Output of a DFT surrogate for possibly hypothetical materials (not calculations):

film of PdGe on Ge(111)
functional: ML-r2SCAN with HSE06 band edges
remark: this method failed a lab check
Schottky barrier to the conduction band: 0.67 eV